Estimated by a model fitted to DFT

ML-r2SCAN+rVV10 run on hexagonal Nb3Te4(10-10) on rhombohedral RbNdSe2(0001) (remark: this method failed a lab check: work of separation) finished: W_sep = 0.3 J/m²
ML-r2SCAN+rVV10 run on cubic Cu3NbS4(100) on tetragonal LiOH(001) finished: W_sep = 0.5 J/m²
ML-r2SCAN+rVV10 run on Na(110) on NiGe(210) (MnP structure) (remark: this method has passed no lab check, and failed one on pairs that react) finished: W_sep = 1.5 J/m²
ML-r2SCAN+rVV10 run on bcc W(100) on α-CdP2(010) (remark: this method failed a lab check: work of separation) finished: W_sep = 3.2 J/m²
ML-r2SCAN+rVV10 run on Au(111) deposited on corundum-type Al2O3(01−12) (remark: this method failed a lab check: a work of adhesion's change between two substrates) finished: W_sep = 0.8 J/m²
ML-r2SCAN+rVV10 run on cubic ZrRh3(110) on rhombohedral MoS2(0001) (remark: this method failed a lab check: work of separation) finished: W_sep = 1.9 J/m²
ML-r2SCAN+rVV10 run on C49 ZrSi2(001) on rock-salt ErAs(100) finished: W_sep = 1.4 J/m²
ML-r2SCAN+rVV10 run on L21 Co2FeAl(100) on orthorhombic MgB4(101) (remark: this method failed a lab check: work of separation) finished: W_sep = 3 J/m²
ML-r2SCAN+rVV10 run on CsCl-type NdZn(100) on orthorhombic PtSi(011) finished: W_sep = 3 J/m²
ML-r2SCAN+rVV10 run on Fm-3m Pt(100) on Pnma Ir2Si(001) finished: W_sep = 4.1 J/m²
ML-r2SCAN+rVV10 run on cubic Cu3Au(100) on zinc-blende ZnTe(100) (remark: this method failed a lab check: work of separation) finished: W_sep = 1.4 J/m²
ML-r2SCAN+rVV10 run on tetragonal TiAl(110) on cubic OsSi(110) (remark: this method failed a lab check: work of separation) finished: W_sep = 3.7 J/m²
ML-r2SCAN+rVV10 run on cubic LaZn(110) on rock-salt KI(100) (remark: this method failed a lab check: work of separation) finished: W_sep = 0.4 J/m²
ML-r2SCAN+rVV10 run on orthorhombic CaBr2(010) on rhombohedral RbNdO2(10-14) finished: W_sep = 0.4 J/m²
ML-r2SCAN+rVV10 run on cubic ScS(100) on fcc Al(111) finished: W_sep = 1.1 J/m²
ML-r2SCAN+rVV10 run on Pm-3m HoTl(100) on R-3m RbLaO2(10-14) (remark: this method failed a lab check: work of separation) finished: W_sep = 1.6 J/m²